{"formula": "monolayer ZrS2 on AuAl2(111)", "xc": "ML-r2SCAN+rVV10 with HSE06 band edges", "remark": "this method failed a lab check", "n-type Schottky barrier [eV]": 0.36}
{"formula": "Fe₇Sn", "sg": "Immm", "case": "neutral vacancy on the tin sublattice, Sn-rich conditions", "xc": "ML-DFT-r2SCAN", "energy of formation [eV]": 1.89}
{"formula": "AgMn₂FeSe₄", "sg": "I4̄2m", "xc": "ML-r2SCANh", "predicted energy gap [eV]": 1.57}
{"formula": "(101̄1) Zr₅InSn₃ surface", "sg": "P6₃/mcm", "xc": "ML-RPBE", "DFT-RPBE CO adsorption energy [eV]": -2.35}
{"formula": "Cs₂SnCl₆(100)/CaS(100) stack", "xc": "ML-r2SCAN+rVV10", "remark": "this method failed a lab check", "work of separation [J m⁻²]": 0.18}
{"formula": "RuZn₃–SiGe(110) interface", "xc": "ML-DFT-r2SCAN", "interfacial energy [J m⁻²]": 0.75}
{"formula": "YVGa₄Sn₄O₁₄", "sg": "P4̄", "xc": "ML-DFT-r2SCAN", "optical dielectric constant calculated with r2SCAN": 4.47}
{"formula": "1L-PtTe₂/VS₂", "xc": "ML-r2SCAN+rVV10", "rigid work of separation [J m⁻²]": 0.34}
{"formula": "crystalline Mo₃Ti on a-HfO₂", "xc": "ML-DFT-r2SCAN", "remark": "a learned potential made the glass; this method failed a lab check", "effective work function (EWF) [eV]": 3.90}
{"formula": "Ba35ZnO36", "sg": "P2/c", "xc": "ML-r2SCAN+U, with HSE06's ε∞", "static dielectric constant ε_0": 41.2}
{"formula": "Mo₅Si₃(101) on a GeSb₂Te₄(0001) substrate", "xc": "ML-r2SCAN+rVV10 with HSE06 band edges", "remark": "this method failed a lab check", "n-type Schottky barrier [eV]": 0.06}
{"formula": "CdGe7P2", "sg": "I-4m2", "xc": "ML-DFT-r2SCAN", "E_form [eV atom⁻¹]": 0.00}